| compound | space group | functional | high-frequency dielectric constant ε∞ |
|---|---|---|---|
| K2MgTiO4 | I-4 | ML-HSE06 hybrid DFT | 2.69 |